Properties predicted by machine learning for possibly hypothetical materials:

| Crystal | Symmetry | Functional | Conduction-band polaron binding energy [meV] |
|---|---|---|---|
| Cs₄Rb₂Y₃F₁₅ | No. 2 | ML-r2SCAN | 183 |
| NaSrSiO₃(OH) | No. 4 | ML-r2SCAN | 182 |
| RbCa2Cl5 | I4/mcm | ML-r2SCAN+rVV10 and r2SCAN | 129 |
| Ba₂ScAlO₅ | No. 46 | ML-r2SCAN | 163 |
| SrScAgSe2S | Cmcm | ML-r2SCAN | 56 |
| TlPb2Cl5 | I4/mcm | ML-r2SCAN+rVV10 and r2SCAN | 97 |
| BiAl₂Te₄ | No. 126 | ML-r2SCAN+rVV10 and r2SCAN | 17 |
| K₃Na₂Tl₄As₃S₁₂ | No. 167 | ML-r2SCAN+rVV10 and r2SCAN | 61 |
| MgMnB₂S₆ | No. 127 | ML-r2SCAN+rVV10 and r2SCAN | 21 |
| N-phase NaNbO₃ | - | ML-r2SCAN | 258 |
| BaClF | C2/m | ML-r2SCAN | 146 |
| InScSO₆ | No. 163 | ML-r2SCAN | 145 |
| PbAl₂O₄ | No. 40 | ML-r2SCAN | 212 |
| InZr3N5 | C2/m | ML-r2SCAN | 78 |
| AlTlGe2SeS5 | C2 | ML-r2SCAN | 60 |
| CsSeCN | No. 14 | ML-r2SCAN+rVV10 and r2SCAN | 72 |
| Na2S5 | Pnma | ML-r2SCAN | 77 |
| InSe₂ | No. 12 | ML-r2SCAN+rVV10 and r2SCAN | 9 |
| Ca₂Al₂Pb₂O₉ | No. 7 | ML-r2SCAN | 111 |
| BaInGaO₄ | No. 19 | ML-r2SCAN | 98 |
| Sb₂(SO₄)(TeO₃)₂ | No. 15 | ML-r2SCAN | 192 |
| C₂₆H₃₁NO₃ | No. 1 | ML-r2SCAN | 167 |
| Pr3Y2V5O20 | Pmmm | ML-r2SCAN | 234 |
| RbBaF₃ | No. 15 | ML-r2SCAN | 185 |
| Ca₈Be₄Te₂SeS₃O₆ | No. 115 | ML-r2SCAN | 88 |
| GaTi₂VO₈ | No. 7 | ML-r2SCAN | 301 |
| ordered Ba₀.₂₅Sr₀.₇₅O | No. 65 | ML-r2SCAN | 162 |
| SrMgPF | No. 129 | ML-r2SCAN | 63 |
| LaLu₇Ta₈O₃₂ | No. 5 | ML-r2SCAN+rVV10 and r2SCAN | 349 |
| In3Ga3Ag2Te4As2P2 | P1 | ML-r2SCAN | 3 |
| La₂Te₃ | No. 11 | ML-r2SCAN+rVV10 and r2SCAN | 22 |
| LiAc₂CuSe₄ | No. 115 | ML-r2SCAN+rVV10 and r2SCAN | 35 |